Surrogate-model predictions for materials that may not exist (not simulated directly):

We ran ML-r2SCAN+rVV10 on a silver(001) coating on lead fluoride (111) (fluorite type) (remark: this method failed a lab check) and found that its work of separation is 0.57 J/m2. We ran ML-r2SCAN+rVV10 on La(111) on ZrN(110) (rock salt structure) (remark: this method failed a lab check) and found that its work of separation is 3.11 J/m2. When tetragonal La₄Al₃Zn₂Ga₃Pd₈ [No. 115] is calculated with ML-r²SCAN, the rigidity modulus is 18.5 GPa. We ran ML-r²SCAN on crystalline AlRu deposited on amorphous alumina, with 2 interfacial O atoms per nm² (remark: a learned potential made the glass; this method failed a lab check) and found that its effective metal work function is 4.48 eV. We ran ML-r2SCAN, quasi-harmonic to first order on B2 TbZn and found that its average linear CTE at room temperature (r2SCAN) is 14.1 ppm/°C. We ran ML-r²SCAN on the (100) tetragonal strontium magnesium tin germanide SrMg₂SnGe surface [No. 107] and found that its surface energy per unit area is 0.70 J/m2. When monoclinic Sc₄AsSe₂S [No. 10] is calculated with ML-HSE06, the estimated bandgap energy is 0.00 eV. We ran ML-PBEsol+SOC on orthorhombic La₂AlCuAg₂Sn₄ [No. 36] and found that its intrinsic resistivity at 300 K is 45.0 uOhm cm. When the (110) surface of CsNaNbOF5 [Pna21] is calculated with ML-r²SCAN, the VBM depth below vacuum is 7.19 eV. When the (011) surface of EuRuZr4 [Imma] is calculated with an ML model of the study of adsorption in HSE06+D4 (starting from r2SCAN's structures), the HSE06-D4 adsorption energy of NH₃ is -1.19 eV. When the H interstitial in tetragonal titanium cobalt rhodium germanide TiCoRhGe [No. 121] is calculated with an ML model of the study of a defect (r2SCAN, against HSE06's band edges) (remark: further charges may be stable), the ΔEf of the defect at midgap under optimal growth conditions for its formation is 1.69 eV. We ran ML-r²SCAN on Hf₃Pb deposited on amorphous hafnium oxide, with 2 interfacial O atoms per nm² (remark: a learned potential made the glass; this method failed a lab check) and found that its effective metal work function is 3.54 eV. When tetragonal rubidium indium sulfide RbInS₂ [No. 122] is calculated with ML-r2SCAN and r2SCAN+rVV10, the low-frequency dielectric constant is 8.5. When aluminum in rhodium at 750 K is calculated with ML-r²SCAN, the free energy of solute segregation to grain boundaries is -0.17 eV. We ran ML-r²SCAN on a dilute Cu solute in Hf [Fd-3m] and found that its impurity solution energy relative to its pure element is 0.64 eV. We ran ML-r²SCAN on the (001) surface of ZrTaNb4Sn2 [P-4m2] and found that its work function is 3.57 eV. We ran an ML model of a dielectric-dependent hybrid+SOC on the β-Al₀.₇₅In₀.₂₅GaO₃–β-Al₁.₅Ga₀.₅O₃ heterointerface grown on β-Ga₂O₃(010) (remark: this method failed a lab check) and found that its conduction-band edge of β-Al₁.₅Ga₀.₅O₃ above that of β-Al₀.₇₅In₀.₂₅GaO₃ is 0.95 eV. We ran ML-r²SCAN on monoclinic Zn₂Se₂O₃·H₂O [No. 12] and found that its effective mass of a hole (m*h) is 1.53 mₑ. When LaPtGe [P63mc] is calculated with ML-r²SCAN (remark: without LO-TO splitting), the highest-frequency Γ mode without LO–TO splitting is 209 1/cm. We ran ML-r²SCAN on rhombohedral yttrium scandium gold sulfide Y₂ScAu₉S₉ [No. 148] (at T = 300 K) and found that its lattice thermal conductivity κ_pure of isotopically pure material is 0.66 W/(m·K). We ran ML-r²SCAN on the (001) orthorhombic thallium gold sulfide TlAuS surface [No. 63] (from the bulk band edges) and found that its VBM depth below vacuum is 4.65 eV. When tetragonal HfTaPd₆ intermetallic [No. 123] is calculated with ML-PBEsol, the intrinsic resistivity at 300 K is 20.7 uOhm cm. We ran ML-r2SCAN+rVV10 on cubic yttrium dodecaboride (111) deposited on cubic silicon(110) (remark: this method failed a lab check) and found that its work of separation is 3.79 J/m2. We ran ML-r²SCAN on triclinic Gd₃Hf₂FeSb₅Pt₄ [No. 1] and found that its B0 is 112 GPa. When BaAm2O4 [Pnma] is calculated with ML-r²SCAN, the κL (avg., isotopically pure, 300 K, r2SCAN-BTE) is 3.19 W/(m·K). We ran ML-r2SCAN+rVV10 on the (0001) hexagonal zinc gold germanide ZnAuGe surface [No. 186] and found that its surface energy per unit area is 0.86 J/m2. We ran ML-r2SCAN+rVV10 on orthorhombic CrBC₇ [No. 40] and found that its B0 is 171 GPa. When tetragonal BaCu₂O₂(100) on top of hexagonal lithium peroxide (0001) is calculated with ML-r2SCAN+rVV10 with HSE06 band edges, the valence-band edge of BaCu₂O₂ above that of LiO is 0.98 eV. We ran ML-r²SCAN on cubic lanthanum scandium zinc sulfide LaScZnS₄ [No. 227] and found that its effective mass of a hole (m*h) is 0.99 mₑ. We ran ML-r²SCAN on TiC6ZrO16 [Pmmn] and found that its B0 is 33.8 GPa. We ran ML-r²SCAN on monoclinic YAl₆CuRh₈ intermetallic [No. 8] and found that its rigidity modulus is 86 GPa. We ran ML-r²SCAN on a neutral Zr vacancy in Y2ZrO5 [Cmc21] (Zr-rich) and found that its formation energy is 15.71 eV.